ML estimates for possibly hypothetical materials (not calculations).

| crystal | symmetry | method | predicted band gap [eV] |
|---|---|---|---|
| trigonal Ca6Ac2Ge3I4Cl2 | No. 164 | ML-HSE06 | 0.65 |
| rhombohedral CuNZr2 | No. 166 | ML-HSE06 | 0.00 |
| Sn2HgTe2S3 | Pnma | ML-HSE06 | 1.09 |
| monoclinic PtCO3 | No. 11 | ML-HSE06+D3 | 2.67 |
| rhombohedral Zn2MnMoO6 | No. 146 | ML-HSE06 | 1.88 |
| BaCaIr2Ge2 | P4mm | ML-HSE06 | 0.00 |
| rhombohedral Ra3Ta2O8 | No. 166 | ML-G0W0 with spin-orbit coupling | 6.36 |
| triclinic K2Cr2CuSb4Mo2O22 | No. 2 | ML-HSE06 | 2.13 |